Neither calculated nor measured, every value below is a machine-learned model's estimate of what the named method would find. Some random noise has been added.

[ML-predicted r2SCAN+rVV10] The impurity-modified work of separation for the Cu (001)-on-Pd<sub>2</sub>Si (11-21) interface carrying F at a coverage of 0.56 ML (remark: this method has passed no lab check, and failed one on pairs that react) is about 1.0 J/m².
Method: ML-predicted r2SCAN+rVV10; property: interfacial work of separation; structure: the In (101)/rock salt-type TaN (110) interface after the addition of N at a coverage of 0.82 ML (remark: this method has passed no lab check, and failed one on pairs that react); value: 0.39 J/m².
As for Mo (110) bonded to ε-TaN-type TaN (11-20) with F at a dose of 1.1e15 cm^-2 in between (remark: not checked against measurements), the relaxed adhesion energy (work per area to split the interface, minimized over which surface keeps the impurity) with ML-predicted r2SCAN comes out at 0.1 J/m².
[ML-predicted r2SCAN+rVV10] The work of separation after relaxation for RuAl (110) bonded to Hf-terminated SrHfO<sub>3</sub> (101) with 5.3 Si atoms per square nanometre in between (remark: this method failed a lab check: a work of adhesion's change between two substrates) is 1.84 J/m².
Checked the ML-predicted r2SCAN+rVV10 relaxed film-substrate work of separation for the interface between Pt (111) and VN (001) containing a sheet density of 1.2e15 N atoms per cm² (remark: this method has passed no lab check, and failed one on pairs that react) and got 0.9 J/m².
The value we adopt for the ML-predicted r2SCAN impurity-modified work of separation of Sc-terminated ScB<sub>2</sub> (0001) covered first with 13.0 atoms of C per square nanometre and then with Cu (111) (remark: not checked against measurements) is 2.0 J/m².
The ML-predicted r2SCAN result for the interfacial work of separation (both surfaces relaxed, impurity retained by the one that binds it more strongly) of Ir (001) on Pd<sub>2</sub>Si (0001) with 5.5e14 P atoms per square centimetre between them (remark: not checked against measurements) is 1.8 J/m².
ML-predicted r2SCAN relaxed separation work (lower of the values for leaving the impurity on the film or on the substrate) for Cu (111) on corundum-type Al<sub>2</sub>O<sub>3</sub> (0001) with 11.5 atoms/nm² of Cl between them (remark: not checked against measurements): 0.4 J/m².
Property: interfacial work of separation; system: SrO (110) covered first with 5.4e14 Cr atoms per square centimetre and then with Sn (100) (remark: this method failed a lab check: a work of adhesion's change between two substrates); ML-predicted r2SCAN+rVV10 value: 1.50 J/m².
The ML-predicted r2SCAN data give the relaxed separation work for the Ru (0001)/MgGa<sub>2</sub>O<sub>4</sub> (001) interface after the addition of 11.6 F atoms per square nanometre (remark: not checked against measurements) as about 0.0 J/m².
Question: For CuAu (101)/LiF (001) with B at a coverage of 2/3 ML between film and substrate (remark: this method failed a lab check: a work of adhesion's change between two substrates), what is the relaxed separation energy per unit area in ML-predicted r2SCAN+rVV10? Answer: 0.4 J/m².
In ML-predicted r2SCAN+rVV10, the relaxed separation work associated with the Ag (001)/PtCoO<sub>2</sub> (01-12) stack with B at 11.6 atoms per nm² between the layers (remark: this method has passed no lab check, and failed one on pairs that react) is about 1.3 J/m².
The ML-predicted r2SCAN data give the work of separation (relaxed, with the impurity staying on whichever surface gives the lower energy) for a film of Ir (111) on SrF<sub>2</sub> (110) with a sheet density of 8.5e14 B atoms per cm² at the interface (remark: not checked against measurements) as about 1.20 J/m².
In the case of Cu (001) deposited over 13.5 atoms/nm² of B on α-cristobalite-type SiO<sub>2</sub> (101) (remark: not checked against measurements), the relaxed work of separation from ML-predicted r2SCAN is 0.4 J/m².
Note that the ML-predicted r2SCAN+rVV10 relaxed separation work (lower of the values for leaving the impurity on the film or on the substrate) for a film of Nb (110) on BaF<sub>2</sub> (110) with 1/3 ML of S at the interface (remark: this method failed a lab check: a work of adhesion's change between two substrates) is 0.30 J/m².
